Machine-learning estimates for real and hypothetical materials (not calculations)

Task: estimate the ML-r2SCAN meta-GGA result for a-SiO₂/(Sn,Tc)Ox/a-HfO₂ (Sn:Tc = 75:25 in the interlayer) (remark: a learned potential made the glass; this method failed a lab check; the HfO2 is largely crystalline).
Answer: ΔVth -0.068 V

Task: estimate the ML-r2SCAN meta-GGA result for amorphous SiO2/HfO2 with an oxide layer of Y, at 3.6×10¹⁴ cations/cm² (remark: a learned potential made the glass; this method failed a lab check; the HfO2 is largely crystalline).
Answer: ΔVth -0.389 V

Task: estimate the ML-r2SCAN meta-GGA result for the a-SiO₂/a-HfO₂ heterostructure with a ternary oxide interlayer of 50 cation% Ga and 50 cation% La at a cation sheet density of 3.6×10¹⁴ cm⁻² (remark: a learned potential made the glass; this method failed a lab check; the HfO2 is largely crystalline).
Answer: ΔVth -0.357 V

Q: What does ML-r2SCAN meta-GGA give for a-SiO₂/(Na,P)Ox/a-HfO₂ (Na:P = 75:25 in the interlayer) (remark: a learned potential made the glass; this method failed a lab check; the HfO2 is largely crystalline)?
A: The ΔVth is -1.279 V.

Task: estimate the ML-r2SCAN meta-GGA result for a-SiO₂/(Yb,Be)Ox/a-HfO₂ (Yb:Be = 75:25 in the interlayer) (remark: a learned potential made the glass; this method failed a lab check; the HfO2 is largely crystalline).
Answer: ΔVth -0.227 V

Q: What does ML-r2SCAN meta-GGA give for amorphous SiO2/HfO2 with an oxide layer of 50% La and 50% Ra (remark: a learned potential made the glass; this method failed a lab check; the HfO2 is largely crystalline)?
A: The ΔVth is -0.917 V.

Q: What does ML-r2SCAN meta-GGA give for a-SiO₂/(Li,Po)Ox/a-HfO₂ (Li:Po = 50:50 in the interlayer) (remark: a learned potential made the glass; this method failed a lab check; the HfO2 is largely crystalline)?
A: The ΔVth is -1.015 V.

Q: What does ML-r2SCAN meta-GGA give for a-SiO₂/(Dy,Ho)Ox/a-HfO₂ (Dy:Ho = 50:50 in the interlayer) (remark: a learned potential made the glass; this method failed a lab check; the HfO2 is largely crystalline)?
A: The ΔVth is -0.361 V.

Q: What does ML-r2SCAN meta-GGA give for a-SiO₂/(V,Y)Ox/a-HfO₂ (V:Y = 75:25 in the interlayer) (remark: a learned potential made the glass; this method failed a lab check; the HfO2 is largely crystalline)?
A: The ΔVth is -0.224 V.

Q: What does ML-r2SCAN meta-GGA give for amorphous SiO2/HfO2 with an oxide layer of 75% Pb and 25% Zr (remark: a learned potential made the glass; this method failed a lab check; the HfO2 is largely crystalline)?
A: The ΔVth is -0.726 V.

Task: estimate the ML-r2SCAN meta-GGA result for amorphous SiO2/HfO2 with an oxide layer of 75% Ge and 25% Ag (remark: a learned potential made the glass; this method failed a lab check; the HfO2 is largely crystalline).
Answer: ΔVth -0.489 V

Q: What does ML-r2SCAN meta-GGA give for a-SiO₂/(Ac,Sn)Ox/a-HfO₂ (Ac:Sn = 50:50 in the interlayer) (remark: a learned potential made the glass; this method failed a lab check; the HfO2 is largely crystalline)?
A: The ΔVth is -0.401 V.

Q: What does ML-r2SCAN meta-GGA give for amorphous SiO2/HfO2 with an oxide layer of 50% Po and 50% Tc (remark: a learned potential made the glass; this method failed a lab check; the HfO2 is largely crystalline)?
A: The ΔVth is -0.627 V.

Task: estimate the ML-r2SCAN meta-GGA result for a-SiO₂/(Sc,Sr)Ox/a-HfO₂ (Sc:Sr = 75:25 in the interlayer) (remark: a learned potential made the glass; this method failed a lab check; the HfO2 is largely crystalline).
Answer: ΔVth -0.453 V

Q: What does ML-r2SCAN meta-GGA give for a-SiO₂/(Ho,Ge)Ox/a-HfO₂ (Ho:Ge = 75:25 in the interlayer) (remark: a learned potential made the glass; this method failed a lab check; the HfO2 is largely crystalline)?
A: The ΔVth is -0.285 V.

Q: What does ML-r2SCAN meta-GGA give for a-SiO₂/(Eu,Rb)Ox/a-HfO₂ (Eu:Rb = 50:50 in the interlayer) (remark: a learned potential made the glass; this method failed a lab check; the HfO2 is largely crystalline)?
A: The ΔVth is -1.302 V.